Al<sub>5</sub>Sb<sub>3</sub>Te<sub>3</sub> (P222<sub>1</sub>, orthorhombic) | ML-r2SCAN+rVV10 | formation energy from the elements: -0.36 eV atom⁻¹
Cs<sub>2</sub>BaSiO<sub>4</sub> (Cmce, orthorhombic), antisite barium on the cesium sublattice | ML-HSE06 (remark: further charges may be stable) | (0/-) acceptor level above the valence band: 5.16 eV
LiNbO<sub>2</sub> (0001) [P6<sub>3</sub>/mmc]/MoS<sub>2</sub> (0001) [P6<sub>3</sub>/mmc] stack | ML-r2SCAN+rVV10 (remark: this method failed a lab check) | work of interfacial separation: 0.69 J m⁻²
Ca6YSe8 (Fm-3m) | ML-HSE06 | estimated band gap: 0.00 eV
Zn2SiO4 (Cmc21) | ML-r2SCAN | ε(0): 9.3
aluminium hydride (P6<sub>3</sub>cm, hexagonal), (11-20) slab, from the bulk band edges | ML-r2SCAN | ionization energy: 7.01 eV
Ga<sub>2</sub>AsSb (001) covered by Ni<sub>2</sub>P | ML-r2SCAN | γ<sub>int</sub>: 0.77 J m⁻²
MgZrN<sub>2</sub> (P2<sub>1</sub>/c, monoclinic), (011) slab | ML-r2SCAN | surface formation energy: 1.52 J m⁻²
Ca6Cu3Ni2Pt (Immm) | ML-r2SCAN | unscreened plasma frequency: 3.38 eV
LiBr (100) [Fm-3m]/AgLaOS (001) [P4/nmm] stack, fit 2 | ML-r2SCAN+rVV10 (remark: this method failed a lab check) | work of interfacial separation: 0.61 J m⁻²
TaCuSiAs (P4/nmm, tetragonal), (113) slab | ML-r2SCAN | surface formation energy: 1.44 J m⁻²
Ru (0001) on BaWO<sub>4</sub> (001) (scheelite structure) | ML-r2SCAN+rVV10 with HSE06 band edges | Schottky barrier to the conduction band: 2.04 eV
Ag (111)–1L α-In<sub>2</sub>Se<sub>3</sub> (octahedral In down) interface | ML-r2SCAN+rVV10 | work per unit area to rigidly separate the interface: 0.87 J m⁻²
a-Ge<sub>8</sub>Sb<sub>65</sub>Te<sub>14</sub>Se<sub>13</sub> | ML-r2SCAN (remark: a learned potential made the glass) | ε(0): 41.8
LaTi<sub>3</sub>P (I4mm, tetragonal) | ML-r2SCAN | bulk elastic modulus: 89 GPa
MgTiO<sub>3</sub> (01-12) [R-3]/CuGaS<sub>2</sub> (110) [I-42d] junction, fit 2 | ML-r2SCAN+rVV10 with HSE06 band edges | valence band offset E<sub>v</sub>(film) − E<sub>v</sub>(substrate): -2.81 eV